Machine-learning estimates, not calculations

* zinc-blende AlAs, F(As) diffusing via V(As) with charge +3: surrogate r2SCAN migration barrier 2.26 eV
* SiC (F-43m), migration of interstitial Ta, 3C, charge 0: ML-r2SCAN migration barrier 1.63 eV